# Neural-network predictions for possibly hypothetical materials (not first-principles results)

MgTcPt2 [#220] / ML-r²SCAN / 700–1350 nm absorption cross section per volume of a sphere in water in the small-particle limit 3.38 μm²/μm³
Sr2LaScSe4 [#10] / ML-r2SCAN+rVV10 / 700–1350 nm absorption cross section per volume of a sphere in water in the small-particle limit 28.7 μm²/μm³
In8SCl2 [#87] / ML-r²SCAN / 700–1350 nm absorption cross section per volume of a sphere in water in the small-particle limit 4.27 μm²/μm³
Y2Zr3Al8SiGe [#189] / ML-r²SCAN / 700–1350 nm absorption cross section per volume of a sphere in water in the small-particle limit 3.86 μm²/μm³
Nb2Cu2Ga [#127] / ML-r²SCAN / 700–1350 nm absorption cross section per volume of a sphere in water in the small-particle limit 3.92 μm²/μm³
Ca3Sn5 [#63] / ML-r²SCAN / 700–1350 nm absorption cross section per volume of a sphere in water in the small-particle limit 4.37 μm²/μm³
CaRe6Si4 [#187] / ML-r²SCAN / 700–1350 nm absorption cross section per volume of a sphere in water in the small-particle limit 4.66 μm²/μm³
Sc3SiAg3Ge2 [P-62m] / ML-r²SCAN / 700–1350 nm absorption cross section per volume of a sphere in water in the small-particle limit 4.16 μm²/μm³
BaLaPd2 [P21/m] / ML-r²SCAN / 700–1350 nm absorption cross section per volume of a sphere in water in the small-particle limit 7.90 μm²/μm³
Mg2Al3Co10 [#191] / ML-r²SCAN / 700–1350 nm absorption cross section per volume of a sphere in water in the small-particle limit 4.33 μm²/μm³
Ti5SiSb3 [#62] / ML-r²SCAN / 700–1350 nm absorption cross section per volume of a sphere in water in the small-particle limit 5.41 μm²/μm³
Al2VCr5W8 [P4/mmm] / ML-r²SCAN / 700–1350 nm absorption cross section per volume of a sphere in water in the small-particle limit 3.40 μm²/μm³
KNd2S3 [#194] / ML-r²SCAN / 700–1350 nm absorption cross section per volume of a sphere in water in the small-particle limit 23.1 μm²/μm³
LaYBi [#139] / ML-r²SCAN / 700–1350 nm absorption cross section per volume of a sphere in water in the small-particle limit 8.24 μm²/μm³
ScMn2CrPt4 [I4/mmm] / ML-r²SCAN / 700–1350 nm absorption cross section per volume of a sphere in water in the small-particle limit 3.58 μm²/μm³
Ti6Cu3Ir4W [Pm] / ML-r²SCAN / 700–1350 nm absorption cross section per volume of a sphere in water in the small-particle limit 3.63 μm²/μm³
Ba2AgGa7 [#115] / ML-r²SCAN / 700–1350 nm absorption cross section per volume of a sphere in water in the small-particle limit 5.56 μm²/μm³
VCrNiGe [F-43m] / ML-r²SCAN / 700–1350 nm absorption cross section per volume of a sphere in water in the small-particle limit 3.76 μm²/μm³
Al18Ni2AgPt9 [#3] / ML-r²SCAN / 700–1350 nm absorption cross section per volume of a sphere in water in the small-particle limit 5.52 μm²/μm³
Zr5Ag4Ga [#55] / ML-r²SCAN / 700–1350 nm absorption cross section per volume of a sphere in water in the small-particle limit 5.40 μm²/μm³
HfAu4Al3 [R-3m] / ML-r²SCAN / 700–1350 nm absorption cross section per volume of a sphere in water in the small-particle limit 3.70 μm²/μm³
LaMg4Ru2 [#136] / ML-r²SCAN / 700–1350 nm absorption cross section per volume of a sphere in water in the small-particle limit 4.37 μm²/μm³
Ti4WSi [#123] / ML-r²SCAN / 700–1350 nm absorption cross section per volume of a sphere in water in the small-particle limit 4.46 μm²/μm³
NbRh2Sb2 [C2/m] / ML-r²SCAN / 700–1350 nm absorption cross section per volume of a sphere in water in the small-particle limit 3.96 μm²/μm³
Pd2RhS4 [#74] / ML-r²SCAN / 700–1350 nm absorption cross section per volume of a sphere in water in the small-particle limit 5.84 μm²/μm³
HgPu2F7 [#65] / ML-r²SCAN / 700–1350 nm absorption cross section per volume of a sphere in water in the small-particle limit 1.89 μm²/μm³
In2Pd6Pt [#187] / ML-r²SCAN / 700–1350 nm absorption cross section per volume of a sphere in water in the small-particle limit 4.57 μm²/μm³
Sr2Ru2InGa [#99] / ML-r²SCAN / 700–1350 nm absorption cross section per volume of a sphere in water in the small-particle limit 5.61 μm²/μm³
Ca2SnTlAs [#11] / ML-r2SCAN+rVV10 / 700–1350 nm absorption cross section per volume of a sphere in water in the small-particle limit 4.16 μm²/μm³
Ir15Zn4In [P4/mmm] / ML-r²SCAN / 700–1350 nm absorption cross section per volume of a sphere in water in the small-particle limit 2.54 μm²/μm³
TbAlTe [#62] / ML-r²SCAN / 700–1350 nm absorption cross section per volume of a sphere in water in the small-particle limit 5.52 μm²/μm³
Pt5AgSi [#123] / ML-r²SCAN / 700–1350 nm absorption cross section per volume of a sphere in water in the small-particle limit 3.94 μm²/μm³